| compound | symmetry | case | functional | remark | (0/−) CTL above the VBM [eV] |
|---|---|---|---|---|---|
| CdSnAs2 | I-42d | Cd on Sn's site | ML-r2SCAN+rVV10 with HSE06 band edges | further charges may be stable | 0.04 |